Estimated by a model fitted to DFT

Calculations on Pnnm RuAs2(010) on Fddd Ag2SeO4(001) with ML-predicted r²SCAN+rVV10 yield a work of interfacial separation of 1.47 J m⁻².

With ML-predicted r²SCAN+rVV10, we obtain for a film of Rh (001) on tungsten carbide-type TaN (10−10) (remark: this method has passed no lab check, and failed one on pairs that react) a work of separation (WoS) of 3.19 J m⁻².